These calculated values have been blurred a little, so none is exact

## gallium mononitride, migration of the H interstitial, 1+ charge state
approximate r²SCAN results
ΔEm for migration in the (0 0 1) plane: 1.27 eV

## monoclinic HfO2 (space group P21/c), F on O's site next to N on O's site
approximate HSE06 results
pair binding energy ((F_O–N_O)^+3 formed from F_O^+1 + N_O^+2, positive means attraction): 0.09 eV